Na2HfF6? ML-estimated formation enthalpy is -3.6 eV atom⁻¹.

Likewise, Ti2TmAsS8 possesses an ML-estimated enthalpy of formation ΔH_f of -1.27 eV/atom.

KSi3O3 has an ML-estimated enthalpy of formation of -2.03 eV/atom.

The ML-estimated enthalpy of formation from the elements exhibited by Rb3Li2Mg2H6N5 is -0.54 eV/atom.

If I recall correctly, CsNO2 (Imm2, #44) has an ML-estimated heat of formation of -1.09 eV per atom.

Update: AuCS2 ML-estimated heat of formation is 0.26 eV/atom.

Students should remember that In1.7Y0.3VTe4 (P-3m1, #164) has an ML-estimated ΔH_f of -0.55 eV/atom.

Among its properties, Rb2B12S15Cl8 has an ML-estimated formation enthalpy of -0.8 eV/atom.

Subject: Sn3Ir5 ML-estimated formation enthalpy per atom
Hi, the value is -0.21 eV/atom.

It is known that AlO3 has an ML-estimated formation enthalpy of -2.13 eV/atom.

Key facts about Na2CuO2
• ML-estimated formation enthalpy: -1.2 eV/atom